Neural-network predictions for possibly hypothetical materials (not simulated directly).

When the InAlP (In fraction 0.75)/GaAs heterojunction, (110) orientation, at the in-plane lattice constant of GaAs0.625P0.375 is calculated with ML-HSE06 + spin-orbit coupling (remark: this method failed a lab check), the valence band discontinuity ΔEv (positive if higher in In0.75Al0.25P) is -0.47 eV. When the SiGe (Ge fraction 0.90625)/Si0.71875Ge0.1875Sn0.09375 heterojunction, (110) orientation, at the in-plane lattice constant of GaAs is calculated with ML-HSE06 + spin-orbit coupling (remark: this method failed a lab check), the valence band discontinuity ΔEv (positive if higher in Si0.09375Ge0.90625) is 0.32 eV. We ran ML-HSE06 + spin-orbit coupling on the Ge/Hg0.3125Zn0.6875Se0.6875Te0.3125 heterojunction, (001) orientation, at the in-plane lattice constant of GaAs (remark: this method failed a lab check) and found that its valence band discontinuity ΔEv (positive if higher in Ge) is 0.56 eV. We ran ML-HSE06 + spin-orbit coupling on the AlGaN (Al fraction 0.0625)/In0.125Al0.8125Ga0.0625N heterojunction, (0001) orientation, at the in-plane lattice constant of AlN (remark: this method failed a lab check) and found that its valence band discontinuity ΔEv (positive if higher in Al0.0625Ga0.9375N) is 0.42 eV.